However they are worded, all statements below give machine-learned estimates of the named method's results, not calculations or measurements. Some random noise has been added.

With ML-predicted r²SCAN, the best-site segregation energy for interstitial silver at the interface between YPb2 (relaxed from COD 1523371) and Si(001) (remark: an idealized interface) is -2.3 eV.
Modelling chlorine at an interstitial site at the interface of Ge(001) with an overlayer of FeGe (FeSi type) (remark: an idealized interface) with ML-predicted r²SCAN, one finds that the segregation energy (energy change on moving the dopant from inside the semiconductor to its most stable interface site) is -2.9 eV.
The value we adopt for the ML-predicted r²SCAN interfacial dopant segregation energy of substitutional selenium on the Si site at the junction of a-ZrO1.71N0.19 and SiGe3(001) (remark: an idealized interface; a learned potential made the glass) is about -2.09 eV.
Q: What is the ML-predicted r²SCAN best-site segregation energy for hafnium at an interstitial site sitting between the Au film and the Ge(111) surface (remark: an idealized interface)? A: -2.2 eV.
According to ML-predicted r²SCAN, the solute segregation energy (energy with the dopant at its preferred interface site less that with it in the semiconductor) for the Hf5Ge3/Si(110) heterointerface hosting a single niobium interstitial (remark: an idealized interface) equals -3.14 eV.
For an interface between In and Ge(111) containing beryllium at a site normally held by Ge (remark: an idealized interface), the energy of segregation (dopant at the optimal interface site minus dopant in the semiconductor) expected from ML-predicted r²SCAN is about 0.1 eV.
For a system consisting of Sc5Si3 (Mn5Si3 type) on SiGe(001) with substitutional aluminum at the interface (remark: an idealized interface), the ML-predicted r²SCAN interfacial segregation energy is -1.1 eV.
We consider interstitial chlorine at the interface of VH2 on Si(001) (remark: an idealized interface), for which the ML-predicted r²SCAN segregation energy (energy change on moving the dopant from inside the semiconductor to its most stable interface site) is -4.4 eV.
In the ML-predicted r²SCAN description of an interstitial nickel atom at the Si(110) face beneath a layer of Pd (remark: an idealized interface), the bulk-to-interface segregation energy is -1.4 eV.
The entry for tin substituting for Si at the buried interface of IrSi (MnP type)-covered Si(110) (remark: an idealized interface) records the ML-predicted r²SCAN bulk-to-interface transfer energy (dopant energy at the best interface site minus that in the semiconductor) as about -0.5 eV.
